amorphous Si64Pb22Co14 oxide by ML-r2SCAN+rVV10 (remark: a learned potential made the glass) → E 51.1 GPa
amorphous Si0.44C0.26H0.24O0.06 (density 2.632 g/cm³) by ML-r2SCAN+rVV10 (remark: a learned potential made the glass) → E 185 GPa
amorphous As0.41Te0.41Se0.18 by ML-r2SCAN+rVV10 (remark: a learned potential made the glass) → E 18.2 GPa
amorphous As0.33Se0.32Te0.2Ge0.15 by ML-r2SCAN+rVV10 (remark: a learned potential made the glass) → E 18.4 GPa
amorphous silicon lanthanum oxynitride (Si0.85La0.15O0.46N0.977) by ML-r2SCAN+rVV10 (remark: a learned potential made the glass) → E 161 GPa
amorphous Hf85Mg12La3 oxide by ML-r2SCAN+rVV10 (remark: a learned potential made the glass) → E 146 GPa
amorphous Co0.46B0.28P0.26 by ML-r2SCAN meta-GGA (remark: a learned potential made the glass; the modulus is about 15% above a fully relaxed glass's) → E 181 GPa
amorphous Se0.3Ge0.25In0.24Te0.21 by ML-r2SCAN+rVV10 (remark: a learned potential made the glass) → E 31.5 GPa